Machine-learning estimates, not calculations

At the ML-predicted HSE06 level, C at a site normally held by Al and Li at a site normally held by Al on neighbouring sites in α-Al2O3 shows an energy released by the reaction C_Al(+1) + Li_Al(+1) → C_Al–Li_Al(+2) of 1.34 eV.
According to ML-estimated HSE06, interstitial Ni next to interstitial O in monoclinic ZrO2 has a Fermi-level-dependent binding energy at the host's own trapped hole's level of -1.38 eV.